Estimated by a model fitted to DFT

orthorhombic Hf1 O2 (Pca2$_{1}$), defect pair of La replacing Hf and interstitial vanadium; ML-estimated HSE06; E$_{b}$ for La$_{\mathrm{Hf}}$′ + vanadium$_{\mathrm{i}}^{•}$ ⇌ (La$_{\mathrm{Hf}}$-vanadium$_{\mathrm{i}}$)$^{×}$ (> 0 is attractive) 0.52 eV
4H-SiC (P63mc), B on Si's site next to interstitial Na; ML-estimated HSE06; E$_{b}$ for neutral pair from neutral constituents (> 0 is attractive) 3.77 eV